Sc₆GeS₄ (Cmcm) was studied in ML-DFT (r2SCAN), where its bulk elastic modulus equals 97 GPa.

Within ML-r²SCAN with HSE06 band edges, PdGa on Si(001), with segregated Ba (remark: this method failed a lab check) is found to have an E_c − E_F at the interface of 0.48 eV.

Within ML-DFT (r2SCAN), crystalline Hf3NbC4 on amorphous Al2O3 with 7 O/nm² between them (remark: a learned potential made the glass; this method failed a lab check) is found to have a WF_eff of 4.09 eV.

La₃Y₆Zn₃MoN₁₃ (Pmn2₁) was studied in ML-hybrid DFT (HSE06), where its ΔH_f equals -1.21 eV/atom.

Within ML-hybrid DFT (HSE06), In₈SnGeSe₄S₁₂ (Pmma) is found to have an ion-clamped dielectric constant of 6.66.

MgPt₂Ge (112̄0) (P6₃/mmc) was studied in ML-DFT (r2SCAN), where its electron work function equals 4.58 eV.

a V₃Pd contact to 6H-SiC (0001) was studied in ML-r²SCAN with HSE06 band edges (remark: this method failed a lab check), where its E_c − E_F at the interface equals 0.73 eV.

C₈H₁₄I₂N₂ (Cmce) was studied in ML-r²SCANh, where its ΔH_f equals -0.17 eV/atom.

C17H21NO (P-1) was studied in ML-r²SCAN+rVV10, where its predicted energy band gap equals 3.40 eV.

MoSe₂ (0001)/Fe₃Al₂Si₃ (001) was studied in ML-r²SCAN+rVV10 with HSE06 band edges, where its valence-band offset (MoSe₂ minus Fe₃Al₂Si₃) equals -0.56 eV.

Within ML-r²SCAN+rVV10, Hg3As4O8 (P21/c) is found to have a predicted energy band gap of 2.66 eV.

V₃InSb₅ (P6/mmm) was studied in ML-r²SCAN+rVV10, where its predicted energy band gap equals 0.00 eV.

ZrSnO₄ (001) (I4̄2m) (from the bulk band edges) was studied in ML-DFT (r2SCAN), where its ionization energy equals 7.97 eV.

A dilute solid solution of iron in V (vanadium) (Im3̄m) was studied in ML-DFT (r2SCAN), where its heat of solution with respect to the pure elemental solute equals -0.25 eV.

monolayer PtTe2 on Ni(111) was studied in ML-r²SCAN+rVV10 with HSE06 band edges (remark: this method failed a lab check), where its E_c − E_F at the interface equals 1.00 eV.

a Nb₃S₄ (101̄0)/Si₂N₂O (110) stack was studied in ML-r²SCAN+rVV10 with HSE06 band edges (remark: this method failed a lab check), where its E_c − E_F at the interface equals 3.97 eV.

Zr₃Ta₃Sn₂C (202̄1) (P6̄2m) was studied in ML-DFT (r2SCAN), where its electron work function equals 3.97 eV.

glassy silicon strontium magnesium oxynitride (Si₀.₅₅Sr₀.₂₃Mg₀.₂₂O₁.₃₇₁N₀.₁₁₉) was studied in ML-DFT (r2SCAN) (remark: a learned potential made the glass), where its energy of formation (E_form) equals -2.88 eV/atom.

amorphous Si63Sc37 oxide was studied in ML-hybrid DFT (HSE06) (remark: a learned potential made the glass), where its predicted band gap including tail states equals 5.60 eV.

Within ML-DFT (r2SCAN), a-ZrO₂ covered by W₃Ca (remark: a learned potential made the glass; this method failed a lab check) is found to have a WF_eff of 3.54 eV.

A K-site vacancy in K₃HfF₇ (C2/m) was studied in ML-r²SCAN with HSE06 band edges (remark: further charges may be stable), where its charge-state transition level (0/−1) referenced to the VBM equals 2.39 eV.

Within ML-DFT (r2SCAN), a TiFe contact to CdS (0001̄) is found to have an areal energy density of the interface of -0.12 J/m2.

A dilute solid solution of titanium in Cu (copper) (Fm3̄m) was studied in ML-DFT (r2SCAN), where its heat of solution with respect to the pure elemental solute equals 0.26 eV.

Li₅NCl₂ (R3̄m) was studied in ML-DFT (r2SCAN), where its bulk elastic modulus equals 38.5 GPa.